Neural-network predictions (not calculations)

## Ti$_3$GeO$_8$ (C222), hydrogen interstitial
ML-HSE06 hybrid DFT results
remark: further charges may be stable
trap level E$_t$ − E$_v$ (1+/0): 3.8 eV

## Al$_2$InSb$_3$ (Cmc2$_1$), antisite antimony on the indium sublattice
ML-HSE06 hybrid DFT results
remark: further charges may be stable
trap level E$_t$ − E$_v$ (1+/0): 0.7 eV

## Zn3SeTe2 (Fdd2), In on Zn's site
ML-HSE06 hybrid DFT results
remark: further charges may be stable
trap level E$_t$ − E$_v$ (1+/0): 2.0 eV

## Pt$_4$TiZrO$_{12}$ (R3m), chlorine substituting for oxygen
ML-r2SCAN with HSE06 band edges results
remark: further charges may be stable
trap level E$_t$ − E$_v$ (1+/0): 1.9 eV

## BaZrO$_3$ (barium zirconate) (R$\bar{3}$c), lanthanum substituting for barium
ML-HSE06 hybrid DFT results
remark: further charges may be stable
trap level E$_t$ − E$_v$ (1+/0): 4.7 eV

## Hg4BeSe5 (I-4), F on Se's site
ML-r2SCAN+rVV10 with HSE06 band edges results
remark: further charges may be stable
trap level E$_t$ − E$_v$ (1+/0): 0.6 eV

## BaV2O6 (C2/m), Si on V's site
ML-HSE06 hybrid DFT results
remark: further charges may be stable
trap level E$_t$ − E$_v$ (1+/0): 1.5 eV

## BaZn$_2$As$_2$O$_8$ (P2$_1$/c), nitrogen substituting for oxygen
ML-HSE06 hybrid DFT results
remark: further charges may be stable
trap level E$_t$ − E$_v$ (1+/0): 1.1 eV

## Li2MgBr4 (Cmmm), Cr on Li's site
ML-r2SCAN with HSE06 band edges results
remark: further charges may be stable
trap level E$_t$ − E$_v$ (1+/0): 3.3 eV

## Mg$_2$Si$_2$AsP$_3$ (C2), scandium substituting for magnesium
ML-r2SCAN with HSE06 band edges results
remark: further charges may be stable
trap level E$_t$ − E$_v$ (1+/0): 1.7 eV

## CsAg7S4 (P4/n), Sr on Cs's site
ML-HSE06 hybrid DFT results
remark: further charges may be stable
trap level E$_t$ − E$_v$ (1+/0): 1.3 eV

## MgCaOS (Pca2$_1$), interstitial sulfur
ML-DD-RSH-CAM results
remark: further charges may be stable
trap level E$_t$ − E$_v$ (1+/0): 1.3 eV

## Sn$_7$Ti$_3$O$_{20}$ (Cmmm), antimony substituting for tin
ML-DD-RSH-CAM results
remark: further charges may be stable
trap level E$_t$ − E$_v$ (1+/0): 3.7 eV

## RuVAs (F$\bar{4}$3m), sulfur substituting for arsenic
ML-r2SCAN with HSE06 band edges results
remark: further charges may be stable
trap level E$_t$ − E$_v$ (1+/0): 1.1 eV

## Be2GeSiAs4 (I-4), Se on As's site
ML-HSE06 hybrid DFT results
remark: further charges may be stable
trap level E$_t$ − E$_v$ (1+/0): 1.2 eV

## ZnCdSiO$_4$ (Pnma), niobium substituting for zinc
ML-r2SCAN with HSE06 band edges results
remark: further charges may be stable
trap level E$_t$ − E$_v$ (1+/0): 3.8 eV

## In$_2$MoO$_{10}$Te$_2$ (P2$_1$/c), chlorine substituting for oxygen
ML-r2SCAN+rVV10 with HSE06 band edges results
remark: further charges may be stable
trap level E$_t$ − E$_v$ (1+/0): 2.9 eV

## Zr$_2$Ca$_3$O$_7$ (Cmc2$_1$), oxygen vacancy
ML-HSE06 hybrid DFT results
remark: further charges may be stable
trap level E$_t$ − E$_v$ (1+/0): 4.7 eV

## CrInS$_3$ (P$\bar{1}$), indium vacancy
ML-r2SCAN+rVV10 with HSE06 band edges results
remark: further charges may be stable
trap level E$_t$ − E$_v$ (1+/0): 0.5 eV

## SrSeO4 (I41/a), interstitial Li
ML-HSE06 hybrid DFT results
remark: further charges may be stable
trap level E$_t$ − E$_v$ (1+/0): 4.6 eV

## TiCdN$_2$ (I$\bar{4}$2d), antisite titanium on the cadmium sublattice
ML-DD-RSH-CAM results
remark: further charges may be stable
trap level E$_t$ − E$_v$ (1+/0): 2.5 eV

## ZrSrSi$_2$O$_7$ (C2), phosphorus substituting for silicon
ML-r2SCAN with HSE06 band edges results
remark: further charges may be stable
trap level E$_t$ − E$_v$ (1+/0): 5.2 eV

## GaPO$_4$ (gallium phosphate) (P3$_1$21), nitrogen substituting for oxygen
ML-r2SCAN with HSE06 band edges results
remark: further charges may be stable
trap level E$_t$ − E$_v$ (1+/0): 1.4 eV

## BaMo$_4$O$_{16}$P$_2$ (I$\bar{4}$2m), gold substituting for molybdenum
ML-HSE06 hybrid DFT results
remark: further charges may be stable
trap level E$_t$ − E$_v$ (1+/0): 0.7 eV

## CdSe (F-43m), interstitial Se
ML-HSE06 hybrid DFT results
remark: further charges may be stable
trap level E$_t$ − E$_v$ (1+/0): 0.4 eV

## Sn$_2$HgMgAs$_4$ (I$\bar{4}$), tellurium substituting for arsenic
ML-r2SCAN+rVV10 with HSE06 band edges results
remark: further charges may be stable
trap level E$_t$ − E$_v$ (1+/0): 0.5 eV

## Sr3Zr3Sc6W3O28 (P2), W vacancy
ML-r2SCAN with HSE06 band edges results
remark: further charges may be stable
trap level E$_t$ − E$_v$ (1+/0): 1.1 eV

## Mg$_2$AgGeO$_4$F (I4/mcm), palladium substituting for germanium
ML-r2SCAN with HSE06 band edges results
remark: further charges may be stable
trap level E$_t$ − E$_v$ (1+/0): 0.8 eV

## Ca(SCN)$_2$ (calcium thiocyanate) (C2/c), silicon substituting for nitrogen
ML-HSE06 hybrid DFT results
remark: further charges may be stable
trap level E$_t$ − E$_v$ (1+/0): 1.9 eV

## AgNaSiS$_3$ (Cc), antisite silver on the sulfur sublattice
ML-r2SCAN with HSE06 band edges results
remark: further charges may be stable
trap level E$_t$ − E$_v$ (1+/0): 1.8 eV

## Cu$_2$GeTe$_3$ (copper germanium telluride) (Cc), antisite germanium on the copper sublattice
ML-r2SCAN+rVV10 with HSE06 band edges results
remark: further charges may be stable
trap level E$_t$ − E$_v$ (1+/0): 0.3 eV

## Ir$_2$GaBiS$_6$ (P2$_1$/m), silicon substituting for gallium
ML-DD-RSH-CAM results
remark: further charges may be stable
trap level E$_t$ − E$_v$ (1+/0): 1.7 eV